Properties predicted by machine learning (not calculations):

LiScSe2 (P-3m1), (10-10) surface / ML-r²SCAN / ionization energy 5.80 eV
C₂H₄N₆O (P4/ncc, tetragonal), (111)-oriented surface / ML-r2SCAN+rVV10 / ionization energy 6.49 eV
AuGaSiO₅ (P2₁/c, monoclinic), (111̄)-oriented surface / ML-r2SCAN+rVV10 / ionization energy 7.39 eV
CsGeAsTe (P4₂/nbc, tetragonal), (210)-oriented surface / ML-r²SCAN / ionization energy 3.84 eV